Within an ML model of a learned potential, amorphous 87MgO–13SiO₂ (mol%) is found to have a volumetric mass density of 2.89 g/cc.